# A fitted model's guesses

With an ML model of the study of adsorption in HSE06 (starting from r2SCAN's structures), we obtain for the Na2 Se3 Si1(110) surface (Cmc21) an adsorption energy of H by HSE06 of 1.21 eV.
With ML-DFT (r2SCAN), we obtain for an isolated Ga solute atom in W (Pm-3n) a heat of solution from its element of 0.50 eV.